Machine-learning estimates, not calculations

Calculations on Ta migration by the interstitial mechanism in HfZrO4 in Pc (ordered ferroelectric, charge +2) with estimated r2SCAN yield a migration barrier of 2.19 eV.
With surrogate r2SCAN, we obtain for Ge hopping between interstitial positions in tetragonal tin(II) oxide in P4/nmm (+4 charge state) a migration barrier of 1.17 eV.
With estimated r2SCAN, we obtain for Va_Si-mediated Mo_Si diffusion in fluorite-type nickel disilicide in Fm-3m a migration barrier of 1.93 eV.
Calculations on Te migration by the interstitial mechanism in ZnSe in F-43m (zinc-blende, charge 0) with surrogate r2SCAN yield a migration barrier of 0.82 eV.